Machine-learning estimates, not calculations

| Compound | Functional | Remark | Ideal work of separation (W_sep) [J m⁻²] |
|---|---|---|---|
| tetragonal TaMoN(001) on orthorhombic GeAsSe(001) | surrogate r2SCAN+rVV10 | this method failed a lab check: work of separation | 0.83 |
| tetragonal TiH₂(112) on tetragonal CuAu(110) | surrogate r2SCAN+rVV10 | - | 2.35 |